Estimates, from a fitted model

For each compound: ML-estimated band gap [electronvolts]; ML-estimated volume per atom [Å³]
Sm2.85Y0.15NiGaS7 | 1.8 20.8
Sb₈Pb₆.₉₂Ba₀.₀₈S₁₉ | 1.4 25.1
Cu₀.₂₅Ag₀.₇₅AlTe₂ | 2.2 28.9
Cs₂NaMg₀.₀₆Ti₀.₉₄Cl₆ | 2.3 28.3
Al₂CuPb₄O₁₂ | 1.9 12.48
Tb2Zr2O7 | 4.7 13.25
NdNiBi5O10 | 2.4 15.13
Pr₂Sr₃Cl₂O₅ | 4.8 19.11